Estimates, from a fitted model

For each compound: ML-estimated Debye temperature θ_D [K]; ML-estimated highest zone-center phonon frequency [cm-1]; ML-estimated melting temperature [kelvins]; ML-estimated mean atomic volume [Å³/atom]
BaN2Sn2 (No. 139) 255 572 1200 20.3
AgAlSiSe4 227 441 1100 24.0
La5Pb3Os 162 159 1500 30.7
KNi0.1Zr1.9O4 458 780 2100 14.31
YPdIn 223 190 1600 21.5
Ce0.17Ba0.68Ir4As12 305 299 1600 19.04
ScSi2S2 436 469 1500 19.22
Ba0.8415Nd0.0085Ir4As12 306 295 1700 19.02